# Estimates from a network trained on simulations

We ran ML-DFT-r2SCAN on La6Dy6InB6 (No. 204) and found that its plasma frequency ωp is 1.84 eV.
When amorphous Si0.63La0.33Ga0.04OxNy (N/(N+O) = 0.06) is calculated with ML-r2SCAN+rVV10 (remark: a learned potential made the glass), the ΔE_form is -3.11 eV atom⁻¹.